Estimates for ideal, clean interfaces

ML-r2SCAN+rVV10 run on P63/mmc V2AlC(0001) on P6/mmm TaB2(10-11) finished: work of interfacial separation = 4.62 J m⁻²
ML-r2SCAN+rVV10 run on trirutile MgSb2O6(100)/rhombohedral NaInSe2(10-14) stack finished: work of interfacial separation = 0.45 J m⁻²
ML-r2SCAN+rVV10 run on Pnma CoB(210) on P4mm BaTiO3(100) (remark: this method failed a lab check: work of separation) finished: work of interfacial separation = 1.77 J m⁻²
ML-r2SCAN+rVV10 run on body-centered cubic Mo(110)/cubic CaF2(111) stack (remark: this method failed a lab check: work of separation) finished: work of interfacial separation = 0.54 J m⁻²
ML-r2SCAN+rVV10 run on cubic LaAlO3(110)/tetragonal Ba3SiO5(112) stack finished: work of interfacial separation = 0.69 J m⁻²
ML-r2SCAN+rVV10 run on bct In(101)/cubic Rb2SnCl6(111) stack (remark: this method failed a lab check: work of separation) finished: work of interfacial separation = 0.22 J m⁻²
ML-r2SCAN+rVV10 run on cubic NiAl(110)/orthorhombic YGe3(021) stack finished: work of interfacial separation = 2.05 J m⁻²
ML-r2SCAN+rVV10 run on tetragonal SnO2(110)/stannite-type Cu2CdSnTe4(101) stack finished: work of interfacial separation = 1.07 J m⁻²
ML-r2SCAN+rVV10 run on tetragonal TaO2(110)/tetragonal Sn(101) stack finished: work of interfacial separation = 0.97 J m⁻²
ML-r2SCAN+rVV10 run on α-Al(111)/CrB-type NiB(110) stack finished: work of interfacial separation = 3.1 J m⁻²
ML-r2SCAN+rVV10 run on Pm-3m ErMg(100) on P63/mcm Ti5Si3(0001) finished: work of interfacial separation = 2.85 J m⁻²
ML-r2SCAN+rVV10 run on Pm-3m RuAl(111) on R-3m KDyS2(0001) (remark: this method failed a lab check: work of separation) finished: work of interfacial separation = 0.92 J m⁻²
ML-r2SCAN+rVV10 run on cubic V3Sb(110)/cubic SrCl2(110) stack (remark: this method failed a lab check: work of separation) finished: work of interfacial separation = 1.15 J m⁻²
ML-r2SCAN+rVV10 run on fcc Cu(111)/tetragonal ZrH2(112) stack finished: work of interfacial separation = 2.4 J m⁻²
ML-r2SCAN+rVV10 run on TiSi2(111) [Fddd]/orthorhombic Nb2C(100) stack finished: work of interfacial separation = 3.76 J m⁻²
ML-r2SCAN+rVV10 run on P63/mmc Co(10-10) on P63/mmc Ru(10-10) finished: work of interfacial separation = 4.57 J m⁻²
ML-r2SCAN+rVV10 run on hexagonal NiSb(10-10)/λ-LaBO3(101) stack (remark: this method failed a lab check: work of separation) finished: work of interfacial separation = 0.35 J m⁻²
ML-r2SCAN+rVV10 run on cubic CaO(100)/rhombohedral MgCN2(01-12) stack finished: work of interfacial separation = 0.8 J m⁻²
ML-r2SCAN+rVV10 run on orthorhombic InSbS3(001)/tetragonal InPS4(100) stack finished: work of interfacial separation = 0.19 J m⁻²
ML-r2SCAN+rVV10 run on tetragonal CdGeAs2(101)/orthorhombic Zn2SnO4(001) [spinel (100)] stack finished: work of interfacial separation = 0.91 J m⁻²
ML-r2SCAN+rVV10 run on B2 NdCd(110)/rhombohedral NaLuS2(10-14) stack (remark: this method failed a lab check: work of separation) finished: work of interfacial separation = 1.07 J m⁻²
ML-r2SCAN+rVV10 run on Al3Sc(111) on MoO2(100) (tugarinovite structure) (remark: this method has passed no lab check, and failed one on pairs that react) finished: work of separation (WoS) = 2.12 J m⁻²
ML-r2SCAN+rVV10 run on rhombohedral Sb2TeSe2(0001)/orthorhombic Y3GaO6(110) stack finished: work of interfacial separation = 0.42 J m⁻²
ML-r2SCAN+rVV10 run on I4/mcm Nb5Ge3(110) on Pm-3m RuAl(110) finished: work of interfacial separation = 4.22 J m⁻²